| crystal | space group | system | theory | remark | result |
|---|---|---|---|---|---|
| trigonal Mn<sub>2</sub>Te<sub>2</sub>PtW(0001) | P-3m1 | - | ML-BEEF-vdW, on RPBE's structures | - | O adsorption energy (BEEF-vdW) 1.71 eV |
| orthorhombic RbSrBr<sub>3</sub>(130) | Cmcm | - | ML-r2SCAN meta-GGA | - | surface energy σ 0.18 J m⁻² |
| orthorhombic SrSnS<sub>3</sub> | Pnma | hydrogen in an interstitial position | ML-DD-RSH-CAM | further charges may be stable | (-1/0) acceptor level above the valence band 1.91 eV |
| tetragonal silver gallium selenide | I-42d | temperature: 300 | ML-r2SCAN meta-GGA | - | Tr(κ<sub>L</sub>)/3 of the isotopically pure material at 300 K (BTE, r2SCAN functional) 0.75 W/m-K |